Machine-learning estimates, not calculations

The P_{O}–Si_{Y} pair in bixbyite Y2O3 was studied in ML-estimated DFT-HSE06, where its complex binding energy ((P_{O}–Si_{Y})^{+4} from P_{O}^{+3} + Si_{Y}^{+1}, isolated defects minus complex) equals 2.03 eV.